| Crystal | Method | Remark | ε<sub>s</sub> |
|---|---|---|---|
| a-Sc<sub>0.52</sub>Al<sub>0.29</sub>Ba<sub>0.19</sub>O<sub>1.04</sub>N<sub>0.24</sub> | ML-r2SCAN meta-GGA | a learned potential made the glass | 15.9 |
| a-(HfO<sub>2</sub>)<sub>0.711</sub>(TiO<sub>2</sub>)<sub>0.173</sub>(ZrO<sub>2</sub>)<sub>0.102</sub>(P<sub>2</sub>O<sub>5</sub>)<sub>0.015</sub> | ML-r2SCAN meta-GGA | a learned potential made the glass | 20.2 |
| amorphous Te89Zn11 oxynitride with 15% N | ML-r2SCAN meta-GGA | a learned potential made the glass | 21.0 |
| amorphous Si59B24Al17 oxynitride with 65% N | ML-r2SCAN meta-GGA | a learned potential made the glass | 7.04 |
| a-Si<sub>0.76</sub>Al<sub>0.18</sub>B<sub>0.06</sub>O<sub>1.54</sub>N<sub>0.23</sub> | ML-r2SCAN meta-GGA | a learned potential made the glass | 4.76 |
| a-(La<sub>2</sub>O<sub>3</sub>)<sub>0.5</sub>(In<sub>2</sub>O<sub>3</sub>)<sub>0.196</sub>(ZrO<sub>2</sub>)<sub>0.214</sub>(Al<sub>2</sub>O<sub>3</sub>)<sub>0.089</sub> | ML-r2SCAN meta-GGA | a learned potential made the glass | 22.2 |
| amorphous As55In11Te34 | ML-r2SCAN meta-GGA | a learned potential made the glass | 22.6 |
| a-(TiO<sub>2</sub>)<sub>0.682</sub>(WO<sub>3</sub>)<sub>0.182</sub>(In<sub>2</sub>O<sub>3</sub>)<sub>0.08</sub>(Ga<sub>2</sub>O<sub>3</sub>)<sub>0.057</sub> | ML-r2SCAN meta-GGA | a learned potential made the glass | 21.6 |